A fitted model's guesses (not first-principles results)

[ML-r2SCAN] ScAlSiO5 (Pnnm), at 300 K: lattice thermal conductivity without isotope scattering = 9.8 W/(m K)
[ML-r2SCAN+U] Hg3Co2Ge3O12 (Ia-3d), at 300 K: lattice thermal conductivity without isotope scattering = 4.0 W/(m K)
[ML-r2SCAN] ordered CaTa1.75Nb0.25O6 (Pmn21): Tr(κL)/3 of the isotopically pure material at 300 K (BTE, r2SCAN functional) = 2.15 W/(m K)
[ML-r2SCAN+rVV10] C6H14N4 (C2/c), at 300 K: lattice thermal conductivity without isotope scattering = 2.29 W/(m K)
[ML-r2SCAN] Rb2Pt3Te4 (Fmmm), temperature: 300: Tr(κL)/3 of the isotopically pure material at 300 K (BTE, r2SCAN functional) = 0.75 W/(m K)
[ML-r2SCAN] Ca4Mg2Zn4Se5O5 (P3m1), at 300 K: lattice thermal conductivity without isotope scattering = 4.7 W/(m K)
[ML-r2SCAN] CuRhP2O7 (P21), at 300 K: lattice thermal conductivity without isotope scattering = 2.77 W/(m K)
[ML-r2SCAN] Zr2Sn2SeO7 (C2): Tr(κL)/3 of the isotopically pure material at 300 K (BTE, r2SCAN functional) = 5.0 W/(m K)
[ML-r2SCAN] Ta2O5 (C2/m), at 300 K: lattice thermal conductivity without isotope scattering = 10.5 W/(m K)
[ML-r2SCAN] CsTaCl2F4 (P42/mcm), at 300 K: lattice thermal conductivity without isotope scattering = 0.53 W/(m K)
[ML-r2SCAN+U] Li4PtGeO6 (Pbcm), at 300 K: lattice thermal conductivity without isotope scattering = 5.6 W/(m K)
[ML-r2SCAN+rVV10] CaSn2N2 (R-3m), at 300 K: lattice thermal conductivity without isotope scattering = 12.4 W/(m K)